Mo (110) bonded to B-terminated TaB2 (0001) by ML-r2SCAN+rVV10 (remark: this method failed a lab check) → reversible work per unit area to separate the interface into two free surfaces 5.1 J/m2